Estimates from a network trained on simulations for known or invented materials

ML-HSE06 run on Sc3Cu3Sb4 in Immm, Mg on Cu's site (remark: further charges may be stable) finished: transition level above valence band (+1/0) = 0.37 eV
ML-r²SCAN with HSE06 band edges run on HoAuSn in F-43m, As_Sn (remark: further charges may be stable; 4f levels left out) finished: transition level above valence band (+1/0) = 0.20 eV
ML-DD-RSH-CAM run on Na2SnO2 in P-1, O vacancy (remark: further charges may be stable) finished: transition level above valence band (+1/0) = 1.40 eV
ML-r²SCAN+rVV10 with HSE06 band edges run on KNaTe in Pnma, F_Te (remark: further charges may be stable) finished: transition level above valence band (+1/0) = 2.16 eV